# Neural-network predictions for real and hypothetical materials (not first-principles results)

1L WS2/Mo(110); ML-r2SCAN+rVV10 with HSE06 band edges (remark: this method failed a lab check); electron barrier: 0.75 eV
Bi3GaO6 in Ia-3, O vacancy diffusion, ion charge: -2, path: the easiest; ML-r2SCAN on a learned potential's paths; migration barrier: 0.62 eV